Estimates for ideal, clean interfaces

Task: estimate the estimated r2SCAN+rVV10 result for VB (010) grown on MgAg (100).
Answer: interfacial work of separation 2.85 J m⁻²

Task: estimate the estimated r2SCAN+rVV10 result for CoPt (100) grown on SrHfO$_{3}$ (001) (remark: this method failed a lab check: work of separation).
Answer: interfacial work of separation 1.49 J m⁻²

Q: What does estimated r2SCAN+rVV10 give for Fe(110) on Al2SiO5(001) (andalusite structure) (remark: this method failed a lab check: a work of adhesion's change between two substrates)?
A: The interfacial work of separation is 1.02 J m⁻².

Q: What does estimated r2SCAN+rVV10 give for Pm-3m TmMg(100) on Pnma SrH2(001) (remark: this method failed a lab check: work of separation)?
A: The interfacial work of separation is 1.3 J m⁻².

Q: What does estimated r2SCAN+rVV10 give for Pd$_{4}$S (001) grown on TbZn (110)?
A: The interfacial work of separation is 3.78 J m⁻².

Task: estimate the estimated r2SCAN+rVV10 result for PaAs$_{2}$ (001) grown on Ta$_{2}$C (0001).
Answer: interfacial work of separation 3.41 J m⁻²

Task: estimate the estimated r2SCAN+rVV10 result for WTe$_{2}$ (001) grown on InSb (111)A (remark: this method failed a lab check: work of separation).
Answer: interfacial work of separation 0.32 J m⁻²

Q: What does estimated r2SCAN+rVV10 give for ZrNi$_{3}$ (10$\bar{1}$0) grown on Pd$_{2}$Ge (10$\bar{1}$0)?
A: The interfacial work of separation is 3.55 J m⁻².

Q: What does estimated r2SCAN+rVV10 give for GaP (110) grown on K$_{2}$S (110)?
A: The interfacial work of separation is 0.66 J m⁻².

Task: estimate the estimated r2SCAN+rVV10 result for Ti(0001) on W2C(101) (ζ-Fe2N structure) (remark: this method has passed no lab check, and failed one on pairs that react).
Answer: interfacial work of separation 5.39 J m⁻²

Q: What does estimated r2SCAN+rVV10 give for Nb (110) grown on ScB$_{2}$ (10$\bar{1}$1)?
A: The interfacial work of separation is 4.01 J m⁻².

Task: estimate the estimated r2SCAN+rVV10 result for Pnma Pd3B(110) on P43212 Y2Ge2O7(001) (remark: this method failed a lab check: work of separation).
Answer: interfacial work of separation 1.19 J m⁻²

Q: What does estimated r2SCAN+rVV10 give for K (110) on a fluorite-type BaF$_{2}$ (110) substrate (remark: this method failed a lab check: a work of adhesion's change between two substrates)?
A: The interfacial work of separation is 0.4 J m⁻².

Task: estimate the estimated r2SCAN+rVV10 result for P6422 TaSi2(0001) on P21/c MoO2(10-1).
Answer: interfacial work of separation 2.35 J m⁻²

Q: What does estimated r2SCAN+rVV10 give for Zn (0001) on a ruthenium diboride-type RuB$_{2}$ (110) substrate (remark: this method has passed no lab check, and failed one on pairs that react)?
A: The interfacial work of separation is 1.94 J m⁻².

Task: estimate the estimated r2SCAN+rVV10 result for Ti$_{3}$AlC (110) grown on YSi (010).
Answer: interfacial work of separation 3.28 J m⁻²

Q: What does estimated r2SCAN+rVV10 give for SrMg$_{2}$Sb$_{2}$ (0001) grown on RbSmS$_{2}$ (0001)?
A: The interfacial work of separation is 0.21 J m⁻².

Q: What does estimated r2SCAN+rVV10 give for RuO$_{2}$ (100) grown on PdCu$_{3}$ (110)?
A: The interfacial work of separation is 1.98 J m⁻².

Q: What does estimated r2SCAN+rVV10 give for Mg (0001) grown on AlGaN$_{2}$ (100) [wurtzite (11-20)] (remark: this method failed a lab check: work of separation)?
A: The interfacial work of separation is 1.55 J m⁻².

Q: What does estimated r2SCAN+rVV10 give for YGe (010) grown on TbHg (110)?
A: The interfacial work of separation is 1.96 J m⁻².

Task: estimate the estimated r2SCAN+rVV10 result for In (101) grown on CrN (100) (remark: this method failed a lab check: work of separation).
Answer: interfacial work of separation 0.82 J m⁻²

Q: What does estimated r2SCAN+rVV10 give for Ir$_{3}$Ge$_{7}$ (100) grown on TbTe (100)?
A: The interfacial work of separation is 1.46 J m⁻².

Task: estimate the estimated r2SCAN+rVV10 result for Mo (110) on a molybdenum disilicide-type MoSi$_{2}$ (110) substrate (remark: this method has passed no lab check, and failed one on pairs that react).
Answer: interfacial work of separation 4.73 J m⁻²

Q: What does estimated r2SCAN+rVV10 give for HfC (100) grown on PbBr$_{2}$ (100) (remark: this method failed a lab check: work of separation)?
A: The interfacial work of separation is 0.6 J m⁻².